Task: estimate the ML-r²SCAN result for Na$_{8}$OBr$_{3}$I$_{3}$ (space group No. 166).
Answer: electron mass (along c) 0.35 m_e

Task: estimate the ML-r²SCAN result for KH$_{3}$Cl$_{4}$ (space group No. 167).
Answer: electron mass (along c) 0.49 m_e